Estimates, from a fitted model

For each compound: ML-estimated Debye temperature θ_D [K]; ML-estimated atomic volume [Å³/atom]; ML-estimated energy of formation [eV/atom]; ML-estimated melting point [kelvin]; ML-estimated room-temperature thermal conductivity [W/m·K]
Ca0.94Eu0.06B6 is 802 10.29 -0.45 2500 23.4
ZrBe2Sn is 453 15.16 -0.39 1800 34.5
Al4Bi5Pb5 is 127 30.5 -0.05 570 6.3
BaCd2 is 153 31.3 -0.32 890 10.1
CeIn12Ru4 is 242 21.6 -0.26 1300 4.79
GeLa2Zr is 206 28.5 -0.60 1500 2.71
Al5Au3Lu2 is 285 18.27 -0.67 1600 25.7
C4Li17 is 521 13.53 -0.04 870 9.9
N2Nd2NiO7Ti3 is 517 11.54 -2.83 1900 2.34
LaNdNi10 is 347 14.19 -0.26 1600 26.1
Fe3.9Cr0.1Al13 is 538 14.47 -0.25 1300 5.2
CdCo3O is 336 11.82 -0.41 1400 12.3
Ti5Bi3 is 203 20.6 -0.34 1600 2.56
InSe2Te2 is 172 28.4 -0.27 820 0.77
PtSi4 is 422 15.53 -0.25 1200 16.3
CdI is 123 33.8 -0.51 690 0.74
Li3Mg2O6Sb is 637 9.37 -2.44 1800 3.77
BaGe3Cu is 305 21.2 -0.42 1100 34.2
As4La3Pt3 is 234 21.7 -1.26 1800 3.30
BaCa4Cs2N4 is 219 24.2 -0.68 1200 1.61
Ce3Mg4Pt7 is 199 19.41 -0.95 1700 17.7
Te0.99Rb0.01Pd1.25Sb is 200 22.7 -0.42 1000 13.2
TlFe2Se2 is 167 20.9 -0.31 1100 1.85
Ca3Cu2O15Pb4S is 296 14.29 -1.72 1400 1.58
SZn5 is 284 17.87 -0.27 850 5.9
Ga2Ho2W3 is 258 19.09 -0.28 1800 9.4
Rh0.69Ru0.31 is 506 13.63 0.00 2100 112
Mn2.89Ni0.11In is 303 15.63 -0.05 1300 4.46
Si0.97Bi0.03 is 529 20.7 0.01 1400 30.2
NiSiZr is 512 14.94 -0.94 2000 8.9
hexagonal Tb0.05Y0.95 (P6_3/mmc) is 234 33.1 -0.08 1600 11.1
ErYb4 is 120 38.8 -0.05 1100 1.36